# Surrogate-model predictions for known or invented materials

BaSb gate electrode on a-HfO2 by ML-r²SCAN (remark: a learned potential made the glass; this method failed a lab check) => eWF 3.43 eV
CY gate electrode on a-HfO2 by ML-r²SCAN (remark: a learned potential made the glass; this method failed a lab check) => eWF 3.34 eV
NiPt on amorphous HfO2 with 4.5 O/nm² between them by ML-r²SCAN (remark: a learned potential made the glass; this method failed a lab check) => eWF 5.60 eV
largely disordered RuSc gate electrode on a-HfO2 by ML-r²SCAN (remark: a learned potential made the glass; this method failed a lab check) => eWF 3.62 eV
largely disordered MgSr gate electrode on a-Al2O3 by ML-r²SCAN (remark: a learned potential made the glass; this method failed a lab check) => eWF 3.15 eV
AlSi3 gate electrode on a-SiO2 by ML-r²SCAN (remark: a learned potential made the glass; this method failed a lab check) => eWF 3.96 eV
W3Ir gate electrode on a-ZrO2 by ML-r²SCAN (remark: a learned potential made the glass; this method failed a lab check) => eWF 4.16 eV
Cd3Sn gate electrode on a-ZrO2 by ML-r²SCAN (remark: a learned potential made the glass; this method failed a lab check) => eWF 4.02 eV